| compound | theory | remark | ΔVt [V] |
|---|---|---|---|
| amorphous SiO2/HfO2 with an oxide layer of 75% Ac and 25% Ge | ML-r²SCAN | a learned potential made the glass; this method failed a lab check; the HfO2 is largely crystalline | -0.53 |
| amorphous SiO2/HfO2 with an oxide layer of 75% Ho and 25% P | ML-r²SCAN | a learned potential made the glass; this method failed a lab check; the HfO2 is largely crystalline | -0.32 |
| amorphous SiO2/HfO2 with an oxide layer of 75% Mg and 25% Th | ML-r²SCAN | a learned potential made the glass; this method failed a lab check; the HfO2 is largely crystalline | -0.34 |
| amorphous SiO2/HfO2 with an oxide layer of 75% W and 25% Dy | ML-r²SCAN | a learned potential made the glass; this method failed a lab check; the HfO2 is largely crystalline | -0.20 |
| amorphous SiO2/HfO2 with a mixed-oxide dipole layer (75% Pa, 25% Bi) | ML-r²SCAN | a learned potential made the glass; this method failed a lab check; the HfO2 is largely crystalline | -0.32 |
| amorphous SiO2/HfO2 with a mixed-oxide dipole layer (75% In, 25% Ta) | ML-r²SCAN | a learned potential made the glass; this method failed a lab check; the HfO2 is largely crystalline | -0.12 |
| amorphous SiO2/HfO2 with a mixed-oxide dipole layer (75% P, 25% Ta) | ML-r²SCAN | a learned potential made the glass; this method failed a lab check; the HfO2 is largely crystalline | -0.52 |
| amorphous SiO2/HfO2 stack with a layer of titanium oxide at a cation areal density of 3.6×10¹⁴ cm⁻² | ML-r²SCAN | a learned potential made the glass; this method failed a lab check; the HfO2 is largely crystalline | -0.09 |
| amorphous SiO2/HfO2 with a mixed-oxide dipole layer (75% In, 25% Ag) | ML-r²SCAN | a learned potential made the glass; this method failed a lab check; the HfO2 is largely crystalline | -0.48 |
| amorphous SiO2/HfO2 with an oxide layer of 75% Pm and 25% Ba | ML-r²SCAN | a learned potential made the glass; this method failed a lab check; the HfO2 is largely crystalline | -0.83 |
| amorphous SiO2/HfO2 with a mixed-oxide dipole layer (50% C, 50% Ca) | ML-r²SCAN | a learned potential made the glass; this method failed a lab check; the HfO2 is largely crystalline | -0.77 |
| amorphous SiO2/HfO2 with an oxide layer of Tl, at 3.6×10¹⁴ cations/cm² | ML-r²SCAN | a learned potential made the glass; this method failed a lab check; the HfO2 is largely crystalline | -1.16 |
| amorphous SiO2/HfO2 with an oxide layer of 75% Yb and 25% Zr | ML-r²SCAN | a learned potential made the glass; this method failed a lab check; the HfO2 is largely crystalline | -0.20 |
| amorphous SiO2/HfO2 with an oxide layer of 75% Y and 25% Mg | ML-r²SCAN | a learned potential made the glass; this method failed a lab check; the HfO2 is largely crystalline | -0.39 |
| amorphous SiO2/HfO2 with a mixed-oxide dipole layer (50% Ba, 50% Ra) | ML-r²SCAN | a learned potential made the glass; this method failed a lab check; the HfO2 is largely crystalline | -1.27 |
| amorphous SiO2/HfO2 with a mixed-oxide dipole layer (50% La, 50% Ra) | ML-r²SCAN | a learned potential made the glass; this method failed a lab check; the HfO2 is largely crystalline | -0.92 |
| amorphous SiO2/HfO2 with a mixed-oxide dipole layer (75% Nb, 25% Tm) | ML-r²SCAN | a learned potential made the glass; this method failed a lab check; the HfO2 is largely crystalline | -0.11 |
| amorphous SiO2/HfO2 with a mixed-oxide dipole layer (75% P, 25% Li) | ML-r²SCAN | a learned potential made the glass; this method failed a lab check; the HfO2 is largely crystalline | -0.71 |
| amorphous SiO2/HfO2 stack with a layer of gadolinium oxide at a cation areal density of 3.6×10¹⁴ cm⁻² | ML-r²SCAN | a learned potential made the glass; this method failed a lab check; the HfO2 is largely crystalline | -0.45 |
| amorphous SiO2/HfO2 with a mixed-oxide dipole layer (75% U, 25% Sn) | ML-r²SCAN | a learned potential made the glass; this method failed a lab check; the HfO2 is largely crystalline | -0.19 |
| amorphous SiO2/HfO2 with a mixed-oxide dipole layer (75% Tb, 25% Ga) | ML-r²SCAN | a learned potential made the glass; this method failed a lab check; the HfO2 is largely crystalline | -0.32 |
| amorphous SiO2/HfO2 with a mixed-oxide dipole layer (75% Lu, 25% Sc) | ML-r²SCAN | a learned potential made the glass; this method failed a lab check; the HfO2 is largely crystalline | -0.22 |
| amorphous SiO2/HfO2 with a mixed-oxide dipole layer (50% Ca, 50% Gd) | ML-r²SCAN | a learned potential made the glass; this method failed a lab check; the HfO2 is largely crystalline | -0.69 |
| amorphous SiO2/HfO2 with an oxide layer of 50% Sr and 50% Yb, at 10.9×10¹⁴ cations/cm² | ML-r²SCAN | a learned potential made the glass; this method failed a lab check; the HfO2 is largely crystalline | -0.76 |
| amorphous SiO2/HfO2 with a mixed-oxide dipole layer (75% Tb, 25% Te) | ML-r²SCAN | a learned potential made the glass; this method failed a lab check; the HfO2 is largely crystalline | -0.43 |
| amorphous SiO2/HfO2 with a mixed-oxide dipole layer (50% Li, 50% Ca) | ML-r²SCAN | a learned potential made the glass; this method failed a lab check; the HfO2 is largely crystalline | -0.87 |
| amorphous SiO2/HfO2 with an oxide layer of 75% Bi and 25% Pb | ML-r²SCAN | a learned potential made the glass; this method failed a lab check; the HfO2 is largely crystalline | -0.78 |
| amorphous SiO2/HfO2 with a mixed-oxide dipole layer (75% Ge, 25% Li) | ML-r²SCAN | a learned potential made the glass; this method failed a lab check; the HfO2 is largely crystalline | -0.39 |
| amorphous SiO2/HfO2 with a mixed-oxide dipole layer (50% Ho, 50% Po) | ML-r²SCAN | a learned potential made the glass; this method failed a lab check; the HfO2 is largely crystalline | -0.71 |
| amorphous SiO2/HfO2 with a mixed-oxide dipole layer (75% Sn, 25% Th) | ML-r²SCAN | a learned potential made the glass; this method failed a lab check; the HfO2 is largely crystalline | -0.10 |
| amorphous SiO2/HfO2 with a mixed-oxide dipole layer (75% B, 25% Th) | ML-r²SCAN | a learned potential made the glass; this method failed a lab check; the HfO2 is largely crystalline | -0.26 |
| amorphous SiO2/HfO2 with a mixed-oxide dipole layer (75% P, 25% Ba) | ML-r²SCAN | a learned potential made the glass; this method failed a lab check; the HfO2 is largely crystalline | -0.75 |